ML-r2SCAN+rVV10 with HSE06 band edges predicts that 1T'-MoTe$_{2}$(001) on a BaHfN$_{2}$(001) substrate, coincidence cell 2 (remark: this method failed a lab check) has an electron injection barrier of 1.78 eV. ML-HSE06 + SOC predicts that In0.9375Ga0.0625As0.9375Sb0.0625/In0.125Al0.875Sb on GaAs(001) (remark: this method failed a lab check) has a CBO (second layer relative to the first layer) of 0.58 eV. ML-HSE06 on a learned potential's paths predicts that vacancy-mediated Mg self-diffusion in Mg$_{2}$O$_{3}$ (space group C2/m) (ion charge: 2, path: the easiest) has an E$_{m}$ of 1.29 eV. ML-r²SCAN predicts that the crystalline Hf$_{3}$Mg/a-HfO$_{2}$ interface, interfacial oxygen 7 nm⁻² (remark: a learned potential made the glass; this method failed a lab check) has an effective work function of 3.45 eV. ML-r2SCAN+rVV10 gives a (001)-oriented AgTa$_{2}$Te$_{2}$ surface (space group I4mm) a specific surface energy of 0.31 J m-2. ML-HSE06, on the structure from r2SCAN+U+rVV10 gives BaCu2O3 (space group Cmmm) an electronic part of the relative permittivity (ε$_{el}$) of 4.81. ML-r²SCAN predicts that amorphous B$_{0.36}$Ta$_{0.33}$H$_{0.31}$ (2.081 g/cm3) (remark: a learned potential made the glass) has a total dielectric constant (electronic + ionic) of 15.8. ML-r²SCAN gives Li/ZnO(000$\bar{1}$) an energy per unit interface area of -6.68 J m-2.